Estimated by a model fitted to DFT

estimated r2SCAN+rVV10 predicts that Pd$_3$B(001) [Pnma] grown on V$_6$Si$_5$(011) [Ibam] has a work per unit area to separate the interface into two free surfaces of 3.43 J m⁻².
estimated r2SCAN+rVV10 predicts that Hf$_3$Si$_2$(110) [P4/mbm] grown on zirconium diboride (10$\bar{1}$1) [P6/mmm] has a work per unit area to separate the interface into two free surfaces of 4.17 J m⁻².
estimated r2SCAN+rVV10 gives P4/mmm PdHg(110) on Pm-3n Nb3Ge(111) a work per unit area to separate the interface into two free surfaces of 2.79 J m⁻².
estimated r2SCAN+rVV10 gives Fm-3m LaSe(100) on F-43m InP(110) (remark: this method failed a lab check: work of separation) a work per unit area to separate the interface into two free surfaces of 1.16 J m⁻².
estimated r2SCAN+rVV10 predicts that Rb$_2$Se$_3$(110) [Cmc2$_1$] grown on cadmium chloride (0001) [R$\bar{3}$m] has a work per unit area to separate the interface into two free surfaces of 0.22 J m⁻².
estimated r2SCAN+rVV10 predicts that silver(100) [Fm$\bar{3}$m] grown on CuAu(001) [P4/mmm] has a work per unit area to separate the interface into two free surfaces of 3.26 J m⁻².
estimated r2SCAN+rVV10 predicts that R-3m Ti8C5(0001) on R-3m RbDyO2(0001) (remark: this method failed a lab check: work of separation) has a work per unit area to separate the interface into two free surfaces of 0.47 J m⁻².
estimated r2SCAN+rVV10 predicts that gold(111) [Fm$\bar{3}$m] grown on titanium(10$\bar{1}$0) [P6$_3$/mmc] has a work per unit area to separate the interface into two free surfaces of 4.05 J m⁻².
estimated r2SCAN+rVV10 predicts that lithium phosphate (100) [Pnma] grown on ruthenium diphosphide (010) [Pnnm] has a work per unit area to separate the interface into two free surfaces of 0.77 J m⁻².
estimated r2SCAN+rVV10 gives niobium nitride (100) [Fm$\bar{3}$m] grown on Ca$_4$Sb$_2$O(001) [I4/mmm] (remark: this method failed a lab check: work of separation) a work per unit area to separate the interface into two free surfaces of 0.89 J m⁻².
estimated r2SCAN+rVV10 gives beryllium(0001) [P6$_3$/mmc] grown on zinc gallate (110) [Fd$\bar{3}$m] (remark: this method failed a lab check: work of separation) a work per unit area to separate the interface into two free surfaces of 1.85 J m⁻².
estimated r2SCAN+rVV10 gives potassium telluride (110) [Fm$\bar{3}$m] grown on cobalt chromite (110) [Fd$\bar{3}$m] a work per unit area to separate the interface into two free surfaces of 1.11 J m⁻².